Output of a DFT surrogate for possibly hypothetical materials.

[ML-r²SCAN and HSE06] Er4O4S3 (Amm2): high-frequency dielectric constant = 5.25
[ML-HSE06 with spin–orbit coupling] In0.125Ga0.875As/GaAs0.9375Sb0.0625 on AlAs(001) (remark: this method failed a lab check): valence band step from GaAs0.9375Sb0.0625 to In0.125Ga0.875As = -0.06 eV
[ML-r²SCAN] W5Pt2C4 (P63/mmc), (10-13) surface: work function φ = 4.77 eV
[ML-r²SCAN+D3] amorphous Ge12Sb5S83 (remark: a learned potential made the glass): predicted electronic gap not counting tail states = 2.22 eV
[ML-r²SCAN] NiCuRu(010) slab (Imma): work function φ = 4.74 eV
[ML-r²SCAN] AgYSe2 (R-3m): r2SCAN electronic dielectric constant = 7.78
[ML-r²SCAN+rVV10] amorphous Ti56N22B10C12 (2.808 g/cm3) (remark: a learned potential made the glass): energy of formation = -0.75 eV per atom
[ML-r²SCAN] amorphous Al0.93Si0.07O1.005N0.353 (remark: a learned potential made the glass): εs = 8.9
[ML-r²SCAN with HSE06 band edges] aluminum nitride (0001) with a Rh3Te2 overlayer (remark: this method failed a lab check): Ec − EF at the interface = 2.19 eV
[ML-r²SCAN+rVV10] hexagonal tungsten mononitride (10-10)/rhombohedral calcium cyanamide (01-12) interface (remark: this method failed a lab check): work of separation = 0.83 J/m²
[ML-r²SCAN+rVV10 with HSE06 band edges] orthorhombic platinum silicide (101)/titanium dioxide (100) [P42/mnm] (remark: this method failed a lab check): Ec − EF at the interface = 0.47 eV
[ML-HSE] Cs3Sn4Br12 (Im-3m): predicted electronic band gap = 0.00 eV
[ML-r²SCAN+rVV10] Rb2ReBr5F(110) slab (I4mm), from the bulk band edges: IP = 6.06 eV
[ML-r²SCAN] CeTi2Si2Ga (P4/mmm), (001) surface: surface energy = 1.41 J/m²
[ML-r²SCAN and HSE06] Ba2BiAuF14 (Pa-3): static dielectric constant κ = 7.8
[ML-r²SCAN] Ti3Cd/a-HfO2 (remark: a learned potential made the glass; this method failed a lab check): effective work function = 3.55 eV